Machine-learning estimates for real and hypothetical materials (not simulated directly).

| Compound | Theory | Rigid work of separation [J/m²] |
|---|---|---|
| RuAl(110)/ML h-BN junction | ML-r²SCAN+rVV10 | 0.40 |